Values estimated by a neural network for known or invented materials:

When Ta6Ti9Al3B26 (P-62m) is calculated with ML-DFT (r2SCAN), the states at the Fermi level is 0.206 per eV per atom. We ran ML-DFT (r2SCAN) on KLiO<sub>21</sub>Si<sub>10</sub> (P2/c, #13) and found that its distance to the next conduction band is 0.80 eV. When Ba5Y8Zn4O21 (I4/m) is calculated with ML-DFT (r2SCAN), the electron polaron mass is 5.4 m_e. We ran ML-r2SCAN with HSE06 band edges on the Ba<sub>Ca</sub> defect in As<sub>2</sub>CaZn<sub>2</sub> (P-3m1, #164) (in the growth environment that most promotes this defect) (remark: further charges may be stable) and found that its formation energy with Fermi level at valence band top (charge +1) is 0.87 eV. We ran ML-DFT (r2SCAN) on ordered Al<sub>0.5</sub>Ga<sub>2.5</sub>BiO<sub>6</sub> (F-43m, #216) and found that its transverse sound speed is 3.09 km/s. When Mg<sub>4</sub>Y (R-3c, #167) is calculated with ML-DFT (r2SCAN), the reflectance (550 nm) is 64.9 %. When NaInCr2O8·2H2O (C2/m) is calculated with ML-DFT (r2SCAN), the highest longitudinal phonon frequency at gamma is 3475 cm-1. We ran ML-r2SCAN+rVV10 on Ta<sub>4</sub>N<sub>5</sub>(100)/CrB(010) and found that its contact potential is -0.82 eV. We ran ML-DFT (r2SCAN) on the neutral v<sub>Te</sub> defect in Ni<sub>2</sub>Te<sub>2</sub>V (P4mm, #99) and found that its change of the net moment by a vacancy is 0.012 μB. When As on Te's site in Ge8Te7Se (R3m) (in the growth that favours it most) is calculated with ML-r2SCAN+rVV10 with HSE06 band edges (remark: further charges may be stable), the formation energy with Fermi level at valence band top (charge 0) is 0.42 eV. We ran ML-DFT (PBEsol) on Al<sub>2</sub>C<sub>6</sub>In<sub>6</sub>TiV<sub>6</sub> (Cmmm, #65) and found that its states at Fermi level is 0.484 per eV per atom. We ran ML-DFT (r2SCAN) on Al<sub>6</sub>GaOsPdScZr<sub>10</sub> (I-4m2, #119) and found that its resistivity times mean free path along best axis is 25.2 ×10⁻¹⁶ Ω m². We ran ML-r2SCAN+U and HSE06 on Na<sub>2</sub>NpO<sub>5</sub>Rb (Immm, #71) and found that its refractive index is 1.79. We ran ML-DFT (r2SCAN) on AlMoS<sub>10</sub>V<sub>4</sub> (F-43m, #216) and found that its elastic constant (C44) is 53.9 GPa. When LiTaP2O6(P2O7) (P212121) is calculated with ML-r2SCAN + SOC, the conduction spin splitting coefficient α is 0.1662 eV Å. When CaSe (Fm-3m, #225) is calculated with ML-DFT (r2SCAN), the highest longitudinal phonon frequency at gamma is 264 cm-1. When C<sub>10</sub>H<sub>9</sub>NO<sub>6</sub>Cd (P-1, #2) is calculated with ML-r2SCAN+rVV10, the bulk over shear modulus is 2.41. When CaGaAl2Cl8 (P-3m1) is calculated with ML-r2SCAN+rVV10, the electron density of states mass is 2.08 m_e. We ran ML-r2SCAN+rVV10 on BaAu2P2 (P21/m) and found that its interband ε2 (0.5 eV) is 35.3. We ran ML-DFT (r2SCAN) on Ba<sub>3</sub>CuLa<sub>2</sub>Sb<sub>5</sub>Sr (F-43m, #216) (for T = 300 K) and found that its median speed (heat carriers) is 1.60 km/s. When As<sub>7</sub>Nb<sub>9</sub>Ni (P-6, #174) is calculated with ML-DFT (r2SCAN), the lowest plasma frequency is 1.41 eV. We ran ML-r2SCAN+rVV10 on a neutral Mg vacancy in C2H6MgN8O4 (C2/c) (Mg-rich) and found that its change of net moment is 0.95 μB. When CuFeNd<sub>2</sub>O<sub>5</sub> (P-6m2, #187) is calculated with ML-r2SCAN+U+rVV10 (remark: 4f moments left out), the magnetisation is 0.000 T. We ran ML-DFT (r2SCAN) on F<sub>6</sub>Li<sub>2</sub>Ti (P-31c, #163) and found that its predicted least direct gap is 5.37 eV.